Formula & Space group & Method & Remark & Result \\
\hline
Sc$_{6}$YGa$_{2}$ & R$\bar{3}$m, rhombohedral & ML-r2SCAN & without LO-TO splitting & maximum zone-center phonon frequency (no LO-TO splitting) 241 1/cm \\
Mn3B4 & Immm & ML-r2SCAN & - & average linear thermal expansivity at room temperature 7 ×10⁻⁶ K⁻¹ \\